At the ML-r2SCAN0 level, KMgAsO4 [R-3] (remark: without LO-TO splitting) shows a highest optical phonon frequency at Γ of 932 cm^-1.
According to ML-r2SCAN, the (001) facet of yttrium hafnium niobium nitride (Y₂Hf₂NbN₆) [P2₁2₁2, orthorhombic] has a γ_surf of 1.6 J/m2.
According to ML-r2SCAN, Sr–B–Ba–O glass (24.9 at.% Sr, 12.2 at.% B, 9.9 at.% Ba and 53.1 at.% O) (remark: a learned potential made the glass) has an ε(0) of 13.
At the ML-HSE06 + SOC level, GaAs0.25P0.75/In0.375Al0.625P on GaAs0.875Sb0.125(110) (remark: this method failed a lab check) shows a ΔEc (In₀.₃₇₅Al₀.₆₂₅P relative to GaAs₀.₂₅P₀.₇₅) of 0.1 eV.
According to ML-r2SCAN+rVV10, Li4Ti3In12Ni [Immm] has a G-modulus of 36 GPa.
At the ML-r2SCAN level, Sc2SnO5 [Pnnm] (remark: without LO-TO splitting) shows a highest optical phonon frequency at Γ of 768 cm^-1.
According to ML-r2SCAN+rVV10 with HSE06 band edges, I-42d CuBS2(101) on Cmcm AgCuS(110), fit 2 has a ΔEv (CuBS₂ relative to AgCuS) of -0.6 eV.
According to ML-r2SCAN+rVV10, CH₃Cl [Cmc2₁, orthorhombic] has an effective mass of electrons of 1.0 m₀.